Machine-learning estimates, not calculations

Within ML-estimated DFT-HSE06, yttrium replacing hafnium neighboring a hafnium vacancy in monoclinic HfO2 (remark: shallow levels aren't counted) is found to have an E(3-/5-) - E_VBM of 2.42 eV.